Values estimated by a neural network for real and hypothetical materials (not first-principles results)

According to ML-HSE06, on the structure from r2SCAN, Sc2WO6 (space group I4mm) has an ion-clamped dielectric constant from the HSE06 hybrid functional of 4.3. At the ML-r2SCAN+U level, Ba4 Ca1 O13 Pt3 W1 (space group P-1) shows a static εr of 20.